Rough figures, taken from calculations and perturbed at random

Calculations on the La_Zr-H_i pair in HfZrO4 in Pc (an ordered alloy) with approximate HSE06 yield a binding energy (positive if they attract) (between neutral defects) of 5.02 eV.

With approximate HSE06, we obtain for the nearest-neighbour pair of P substituting for Si and an interstitial C atom in 4H-SiC a charge-conserving binding energy for P_Si(+1) + C_i(-1) → P_Si–C_i(0) of 0.78 eV.

With approximate HSE06, we obtain for Sn on the Si sublattice immediately neighbouring interstitial O in alpha-quartz SiO2 in P3221 an energy lowering upon pairing, Sn_Si(0) + O_i(0) → Sn_Si–O_i(0) of -0.18 eV.

Calculations on Sb substituting for Si immediately neighbouring one Sn atom in place of a host Si atom in diamond cubic Si in Fd-3m with approximate HSE06 yield a binding energy (positive if they attract) (between neutral defects) of 0.29 eV.

Calculations on a complex of Lu at a Hf site and a Sc atom occupying a Hf site in monoclinic HfO2 in P21/c with approximate HSE06 yield a binding energy (positive if they attract) (Lu_Hf(-1) + Sc_Hf(-1) → Lu_Hf–Sc_Hf(-2)) of -0.21 eV.

Calculations on a nearest-neighbor pair of a vacant Ga site and Be replacing a Ga atom in zinc-blende GaAs with approximate HSE06 (remark: Be_Ga–v_Ga can rearrange into a lower defect; v_Ga can rearrange into a lower defect) yield an association energy for Be_Ga(-1) + v_Ga(0) → Be_Ga–v_Ga(-1) of 0.24 eV.

With approximate HSE06, we obtain for the 1NN complex of a vacancy left by a missing O atom with the V_Ti defect in tetragonal SrTiO3 in I4/mcm (remark: sensitive to the host's soft mode; the perfect host can distort, which the reference lacks; the host may rearrange around v_O–v_Ti(+2); a lower state of v_O–v_Ti(+2) may be missing; the host may rearrange around v_Ti(0); v_Ti can rearrange into a lower defect) a binding energy associated with v_O(+2) + v_Ti(0) → v_O–v_Ti(+2) of 0.45 eV.

With approximate HSE06, we obtain for Al occupying one C site immediately neighbouring B on the C sublattice in diamond a reaction energy gain for Al_C(+1) + B_C(-1) + h⁺ → Al_C–B_C(+1) of 2.34 eV.

With approximate HSE06, we obtain for a vacant O site as a nearest neighbour of one Si atom in place of a host Y atom in bixbyite Y2O3 an association energy for Si_Y(+1) + v_O(+1) → Si_Y–v_O(+2) of 0.6 eV.

With approximate HSE06, we obtain for a nearest-neighbor pair of Mg in place of one B atom and B substituting for N in h-BN in P63/mmc (remark: B_N–Mg_B(+3) may not be converged; B_N(+1) may not be converged) a binding energy (Fermi level at the valence band's top) of 7.78 eV.

With approximate HSE06, we obtain for a complex of Li substituting for Al and a missing N atom in wurtzite AlN a Fermi-level-dependent binding energy at the valence band's top of 1.44 eV.

Calculations on the Ca_Ga-In_Ga complex in monoclinic Ga2O3 with approximate HSE06 yield a reaction energy gain for Ca_Ga(-1) + In_Ga(0) → Ca_Ga–In_Ga(-1) of 0.04 eV.